monoclinic SrGeO₃(10-1)/cubic In₂O₃(100) by ML-r²SCAN+rVV10 (remark: this method failed a lab check) => ideal work of separation (W_sep) 1.39 J m⁻²
cubic AlP(110)/cubic InAs(110) by ML-r²SCAN+rVV10 (remark: this method failed a lab check) => ideal work of separation (W_sep) 0.88 J m⁻²
orthorhombic YF₃(010)/β-NaN₃(01-12) by ML-r²SCAN+rVV10 (remark: this method failed a lab check) => ideal work of separation (W_sep) 0.51 J m⁻²
chalcopyrite-type CuPN₂(101)/chalcopyrite MgGeAs₂(001) by ML-r²SCAN+rVV10 (remark: this method failed a lab check) => ideal work of separation (W_sep) 2.06 J m⁻²
P63/mmc La(0001) on P63/mmc MnAs(10-10) by ML-r²SCAN+rVV10 (remark: this method failed a lab check) => ideal work of separation (W_sep) 2.52 J m⁻²
R-3m RbYS2(10-14) on R-3m KErTe2(10-11) by ML-r²SCAN+rVV10 (remark: this method failed a lab check) => ideal work of separation (W_sep) 0.41 J m⁻²
Pnnm Ti2Se(100) on R-3c MgCO3(10-14) by ML-r²SCAN+rVV10 (remark: this method failed a lab check) => ideal work of separation (W_sep) 0.88 J m⁻²
Pmc21 AlInN2(010) [wurtzite (10-10)] on Pnma YFeO3(110) by ML-r²SCAN+rVV10 (remark: this method failed a lab check) => ideal work of separation (W_sep) 1.87 J m⁻²
cubic MgAg(100)/cubic TaN(100) by ML-r²SCAN+rVV10 (remark: this method failed a lab check) => ideal work of separation (W_sep) 1.56 J m⁻²
fcc Cu(100)/orthorhombic Al₂TiO₅(011) by ML-r²SCAN+rVV10 (remark: this method failed a lab check) => ideal work of separation (W_sep) 0.79 J m⁻²
cubic HfW₂(111)/fcc Cu(110), lattice match 3 by ML-r²SCAN+rVV10 (remark: this method failed a lab check) => ideal work of separation (W_sep) 4.53 J m⁻²
Fm-3m GeTe(100) on Cmcm Fe3Al2Si4(021) by ML-r²SCAN+rVV10 (remark: this method failed a lab check) => ideal work of separation (W_sep) 1.74 J m⁻²
P21/c SrNb2O6(010) on F-43m ZnSe(100) by ML-r²SCAN+rVV10 (remark: this method failed a lab check) => ideal work of separation (W_sep) 0.77 J m⁻²
hexagonal Mg(10-11)/α-Zn₂SiO₄(11-20) by ML-r²SCAN+rVV10 (remark: this method failed a lab check) => ideal work of separation (W_sep) 2.02 J m⁻²
tetragonal Sn(100)/antifluorite K₂Te(110) by ML-r²SCAN+rVV10 (remark: this method failed a lab check) => ideal work of separation (W_sep) 0.46 J m⁻²
orthorhombic V₆Si₅(110)/cubic VP(100) by ML-r²SCAN+rVV10 (remark: this method failed a lab check) => ideal work of separation (W_sep) 2.84 J m⁻²
P213 CoSi(110) on R-3m Cs2O(0001) by ML-r²SCAN+rVV10 (remark: this method failed a lab check) => ideal work of separation (W_sep) 0.57 J m⁻²
tetragonal NbPd₃(001)/scheelite-type ZrGeO₄(001) by ML-r²SCAN+rVV10 (remark: this method failed a lab check) => ideal work of separation (W_sep) 2.57 J m⁻²
tetragonal BaTiO₃(100)/tetragonal Dy₂O₂Te(103) by ML-r²SCAN+rVV10 (remark: this method failed a lab check) => ideal work of separation (W_sep) 1.80 J m⁻²
orthorhombic BaTiO₃(010)/orthorhombic Zn₂SnO₄(101) [spinel (111)] by ML-r²SCAN+rVV10 (remark: this method failed a lab check) => ideal work of separation (W_sep) 1.36 J m⁻²
F-43m BP(111)B on P42/mnm TaO2(100) by ML-r²SCAN+rVV10 (remark: this method failed a lab check) => ideal work of separation (W_sep) 1.98 J m⁻²
orthorhombic Ru₅Si₃(010)/tetragonal SnO₂(101), lattice match 2 by ML-r²SCAN+rVV10 (remark: this method failed a lab check) => ideal work of separation (W_sep) 2.54 J m⁻²
Pm-3m TmAu(110) on F-43m InP(110) by ML-r²SCAN+rVV10 (remark: this method failed a lab check) => ideal work of separation (W_sep) 1.78 J m⁻²
cubic TaIr₃(110)/stannite Ag₂ZnSnS₄(001) by ML-r²SCAN+rVV10 (remark: this method failed a lab check) => ideal work of separation (W_sep) 2.60 J m⁻²